Task: estimate the ML-DFT-r2SCAN result for tetragonal AgIr4Mn9Nb5Zr in P4/mmm, No. 123.
Answer: predicted bandgap 0.0 eV

Task: estimate the ML-r2SCAN+rVV10 with HSE06 band edges result for the molybdenum(110)/4H-type silicon carbide (10−10) interface.
Answer: Schottky barrier Φ_n 1.6 eV